Cu2CdHfS4 in I-4, P_S center | an ML model of the study of a defect (r2SCAN, against HSE06's band edges) (remark: further charges may be stable) | formation energy of the defect with the Fermi level at mid-gap, under growth conditions that favour it 1.5 eV
La4Rh3 on InAlP2(110) | ML-r2SCAN | specific interface energy γ_i -1.1 J/m²
Li4ZnGe2(10-11) in R-3m | ML-r2SCAN | work function Φ 3.0 eV
amorphous Si88Sc7Y5 oxynitride with 7% N | ML-HSE06 (remark: a learned potential made the glass) | estimated gap with tail states 5.1 eV
Ga solute in Cu at 450 K | ML-r2SCAN | free energy of grain boundary segregation -0.2 eV
SnMoO2 in P3m1 | ML-r2SCAN | bulk modulus B 128 GPa
Hf12SnSb3 in Pmmm, (111) surface | ML-r2SCAN | surface energy γ 1.6 J/m²
non-crystalline Al2O3-SiO2-Sc2O3 (molar ratio 33.6:57.1:9.3) | ML-r2SCAN (remark: a learned potential made the glass) | estimated gap with tail states 4.3 eV
Tl2MnCl3F in Immm, temperature: 300 K | ML-r2SCAN+U | isotopically pure κ_ph 0.7 W/(m·K)
amorphous SiO2/HfO2 with an oxide layer of 75% Gd and 25% Li | ML-r2SCAN (remark: a learned potential made the glass; this method failed a lab check; the HfO2 is largely crystalline) | shift in threshold voltage -0.62 V
1L MoSi2N4 on a Re(0001) electrode | ML-r2SCAN+rVV10 with HSE06 band edges (remark: this method failed a lab check) | n-type Schottky barrier height 0.3 eV
Li5GdMo4O16 in I41/a | ML-r2SCAN | estimated E_gap 4.1 eV